Machine-learning estimates, not calculations

{"formula": "monoclinic hafnium oxide", "case": "Si_Hf–I_O", "xc": "surrogate HSE06", "remark": "shallow levels aren't counted", "transition level ε(3+/+) measured from the VBM [eV]": 1.25}
{"formula": "zirconia", "sg": "P21/c, monoclinic", "case": "V_Zr-mediated Ca_Zr diffusion, monoclinic, -6 charge state", "xc": "surrogate r2SCAN", "migration barrier [eV]": 2.57}
{"formula": "Y2O3", "sg": "Ia-3", "case": "Mn migration by the vacancy mechanism, bixbyite, on Y's site, paired with a vacancy of Y, charge -2", "xc": "ML-r2SCAN", "migration barrier [eV]": 2.51}
{"formula": "hexagonal gallium nitride", "case": "Co_i–Mn_Ga", "xc": "ML-predicted HSE06", "E_b for Fermi level in the middle of the gap (> 0 is attractive) [eV]": 1.23}
{"formula": "4H-silicon carbide", "sg": "P63mc, hexagonal", "case": "Cr_i–Ge_Si", "xc": "surrogate HSE06", "remark": "shallow levels aren't counted", "transition level ε(+/0) measured from the VBM [eV]": 2.43}
{"formula": "β-Ga2O3", "sg": "C2/m", "case": "Ge on Ga's site next to interstitial F", "xc": "ML-HSE06", "remark": "shallow levels aren't counted", "transition level ε(2+/+) measured down from the CBM [eV]": 3.97}
{"formula": "diamond cubic Si", "sg": "Fd-3m", "case": "Pd on Si's site next to interstitial F", "xc": "ML-HSE06", "E_b for Pd_Si^0 + F_i^+ → (Pd_Si–F_i)^+ (> 0 is attractive) [eV]": 0.81}
{"formula": "germanium-I", "case": "K_i–Sn_Ge", "xc": "surrogate HSE06", "E_b for Sn_Ge^0 + K_i^+ → (Sn_Ge–K_i)^+ (> 0 is attractive) [eV]": 0.06}
{"formula": "h-boron nitride", "case": "F_i–F_N", "xc": "ML-HSE06", "E_b for F_N^+ + F_i^- → (F_N–F_i)^0 (> 0 is attractive) [eV]": 3.38}
{"formula": "lithium tantalate", "sg": "R3c, rhombohedral", "case": "N diffusing interstitially, rhombohedral, +1 charge state", "xc": "surrogate r2SCAN", "migration barrier [eV]": 1.26}
{"formula": "hexagonal La2O3", "sg": "P-3m1", "case": "I on O's site next to N on O's site", "xc": "ML-HSE06", "E_b for neutral defects (> 0 is attractive) [eV]": 3}
{"formula": "HZO", "sg": "Pc, monoclinic", "case": "N_i–Ta_Zr, an ordered alloy", "xc": "estimated HSE06", "remark": "shallow levels aren't counted", "transition level ε(−/2−) measured from the VBM [eV]": 5.07}
{"formula": "quartz (silica)", "sg": "P3221, trigonal", "case": "O_i–Cu_Si", "xc": "surrogate HSE06", "remark": "shallow levels aren't counted", "transition level ε(2−/3−) measured from the VBM [eV]": 5.76}
{"formula": "alpha-alumina", "sg": "R-3c, rhombohedral", "case": "Ge_Al–Be_Al", "xc": "surrogate HSE06", "E_b for Fermi level at the conduction band minimum (> 0 is attractive) [eV]": -0.85}
{"formula": "periclase (magnesium oxide)", "case": "F_i–Cd_Mg", "xc": "ML-HSE06", "remark": "shallow levels aren't counted", "transition level ε(2+/+) measured down from the CBM [eV]": 6.5}
{"formula": "beta-silicon nitride", "sg": "P63/m, hexagonal", "case": "K_i–K_i", "xc": "ML-predicted HSE06", "E_b for neutral defects (> 0 is attractive) [eV]": 2.66}